Properties predicted by machine learning for known or invented materials:

When amorphous Ge11S89 is calculated with ML-r²SCAN+rVV10 (remark: a learned potential made the glass), the Young's modulus is 10.6 GPa.